Properties predicted by machine learning for materials that may not exist (not simulated directly)

Calculations on melt-quenched amorphous AlHfLaOx (Al:Hf:La = 79:18:3) with ML-r²SCAN+rVV10 (remark: a learned potential made the glass) yield a Young modulus of 152 GPa.